Note: every value here is a machine-learned estimate of the named method's result; none was calculated or measured. Some random noise has been added.

In the surrogate HSE06 description of an extra F atom between lattice sites immediately neighbouring Cl substituting for O in Si2N2O (Cmc21), the binding energy (drop in energy from two distant neutral defects to one neutral pair) is 3.67 eV.
For one Si atom in place of a host O atom paired with a single N atom replacing O at nearest-neighbour distance in La2O3 (P-3m1), the defect-pair binding energy (all species neutral, positive for attraction) at the surrogate HSE06 level of theory is 1.4 eV.
The short answer is that the surrogate HSE06 pairing energy (isolated neutral defects minus neutral pair, positive if bound) for Na at an interstitial site paired with P occupying one N site at nearest-neighbour distance in AlN is about 0.8 eV.
If you need the neutral binding energy (referenced to the two isolated neutral defects, positive if pairing is favoured) for the Nb-on-Zn substitution with the Na interstitial as its nearest neighbour in zinc-blende ZnS, surrogate HSE06 gives about 0.59 eV.
In the surrogate HSE06 description of a defect pair in bulk 2H-WSe2 with the Ni interstitial next to the Cu interstitial, the neutral-pair binding energy (positive when the pair is more stable than its separate neutral parts) is 0.58 eV.
Entry for a complex of the Ti interstitial and one S atom in place of a host O atom at nearest-neighbour separation in LaAlO3 (R-3c): surrogate HSE06 complex binding energy (sum of the two neutral formation energies minus that of the neutral pair) = 0.46 eV.
The predicted defect-pair binding energy (all species neutral, positive for attraction) for a pair of adjacent defects in monolayer MoS2 comprising an extra F atom on the monolayer and the S monovacancy, using surrogate HSE06, is 4.2 eV.
This section concerns a pair of adjacent defects in wurtzite GaN comprising Al at an interstitial site and Re at a site normally held by Ga, whose defect-pair binding energy (all species neutral, positive for attraction) in surrogate HSE06 is 0.8 eV.
When Re substituting for Sr with H at an interstitial site as its nearest neighbour in SrTiO3 (remark: all defects neutral) is treated with surrogate HSE06, the pair binding energy is 1.79 eV.
Evaluating the complex binding energy (sum of the two neutral formation energies minus that of the neutral pair) for the nearest-neighbour configuration of an empty O lattice site and Mn at a site normally held by Zn in wurtzite ZnO with surrogate HSE06 gives 0.3 eV.
With surrogate HSE06, the pair binding energy for an interstitial Na atom adjacent to Ti at an interstitial site in anatase TiO2 (remark: all defects neutral) is about 0.07 eV.
For reference, the surrogate HSE06 binding energy (drop in energy from two distant neutral defects to one neutral pair) for Si occupying one As site and one Mn atom in an interstitial position in adjacent positions in the BAs lattice is 2.0 eV.
The defect-defect binding energy obtained with surrogate HSE06 for the nearest-neighbour pair of the C_O substitutional defect and one P atom in place of a host O atom in tetragonal SrTiO3 (remark: all defects neutral) is 2.0 eV.
